Estimates for ideal, clean interfaces

Q: What does ML-r2SCAN+rVV10 give for I4/m Nb4N5(001)/Fm-3m YN(100) (remark: this method failed a lab check: work of separation)?
A: The separation work is 1.99 J/m2.

Task: estimate the ML-r2SCAN+rVV10 result for Cmcm Zr3AlN(021) on P6/mmm SrPd5(10-10).
Answer: separation work 4.76 J/m2

Task: estimate the ML-r2SCAN+rVV10 result for Fm-3m Ag(111)/Fm-3m ScS(100).
Answer: separation work 1.11 J/m2

Q: What does ML-r2SCAN+rVV10 give for Fm-3m K2PdCl6(111)/P6_3mc CdBr2(0001)?
A: The separation work is 0.2 J/m2.

Q: What does ML-r2SCAN+rVV10 give for Fm-3m Co2FeAl(100)/Fm-3m LiF(100) (remark: this method failed a lab check: work of separation)?
A: The separation work is 0.97 J/m2.

Task: estimate the ML-r2SCAN+rVV10 result for R-3m Bi(01-12)/Pnma SrH2(100) (remark: this method failed a lab check: work of separation).
Answer: separation work 0.6 J/m2

Q: What does ML-r2SCAN+rVV10 give for Pnma IrSi(011) on Pm-3m TmMg(110)?
A: The separation work is 3.58 J/m2.

Task: estimate the ML-r2SCAN+rVV10 result for Cmcm TaB(111)/Pnma PdSi(011).
Answer: separation work 3.48 J/m2